compound	space group	system	functional	remark	result
Au alloyed with Pt (T = 900 K)	-	-	ML-DFT (r2SCAN)	-	grain boundary segregation free energy -0.06 eV
Ba₃TaZn₃Sb₇O₂₀	P1̄, no. 2	-	ML-r2SCANh	-	static relative permittivity 15.8
Ag₃Pb₂Cl₇	Cmc2₁, no. 36	at T = 300 K	ML-r2SCAN+rVV10	-	κL (isotopically pure) 0.38 W m-1 K-1
Tl₂HfF₆	C2/m, no. 12	-	ML-DFT (r2SCAN)	-	G 9.9 GPa
Ti₂ON₂	P1, no. 1	Bi replacing Ti (Bi_Ti)	an ML model of the study of a defect (r2SCAN, against HSE06's band edges)	further charges may be stable	E_form (mid-gap Fermi level, growth conditions favoring the defect) 3.94 eV
V2Mo3O14	P21/c	-	ML-r2SCAN+U	-	B0 38.9 GPa
Ni₇₅Ti₁₈Cu₇ glass	-	-	ML-DFT (r2SCAN)	a learned potential made the glass; the modulus is about 15% above a fully relaxed glass's	tensile modulus 127 GPa
film of crystalline MoW on a-ZrO₂	-	-	ML-DFT (r2SCAN)	a learned potential made the glass	unrelaxed work of separation 2.82 J m-2
SiO2	P-1	(102) surface	ML-DFT (r2SCAN)	-	ionization potential (IP) 7.64 eV
Zn₃Ag₂F₈	C2/m, no. 12	-	ML-r2SCAN+rVV10	without LO-TO splitting	highest Γ-point phonon frequency 444 cm⁻¹
Sr₄CoZnO₈	Cmmm, no. 65	-	ML-r2SCAN+U	-	me* 3.5 m0
Si₀.₅₉Zn₀.₃₂B₀.₀₉O₀.₂₄₆N₀.₉₂₆ glass	-	-	ML-r2SCAN+rVV10	a learned potential made the glass	ΔE_form -1.21 eV/atom